ML-r2SCAN+rVV10 gives CuGa4AlSe8 in P-42m an electron mass (in the ab plane) of 0.16 m_e.
ML-r2SCAN+rVV10 predicts that CaBi2S4 in R-3m has an electron mass (in the ab plane) of 0.25 m_e.
ML-DFT-r2SCAN gives RhBS3 in R-3c an electron mass (in the ab plane) of 0.7 m_e.
ML-r2SCAN+rVV10 gives Cs2RbBi2Br9 in P-3m1 an electron mass (in the ab plane) of 0.4 m_e.
ML-DFT-r2SCAN gives LiMgP in P4/nmm an electron mass (in the ab plane) of 0.3 m_e.
ML-r2SCAN+rVV10 gives NaHoS2 in R-3m an electron mass (in the ab plane) of 0.5 m_e.
ML-DFT-r2SCAN predicts that Li2TlSnF8 in I-4m2 has an electron mass (in the ab plane) of 2.2 m_e.
ML-DFT-r2SCAN gives Ba2NpO2N2 in I4/mmm an electron mass (in the ab plane) of 0.9 m_e.
ML-r2SCAN+U+rVV10 gives NaAgCoBr4 in I-4 an electron mass (in the ab plane) of 19 m_e.
ML-r2SCAN+rVV10 predicts that LaAgTe2 in P-421m has an electron mass (in the ab plane) of 0.6 m_e.
ML-r2SCAN+rVV10 predicts that Cs2NbCl6 in I4/mmm has an electron mass (in the ab plane) of 3 m_e.
ML-DFT-r2SCAN gives TlY(AsO4)2 in I-4m2 an electron mass (in the ab plane) of 0.4 m_e.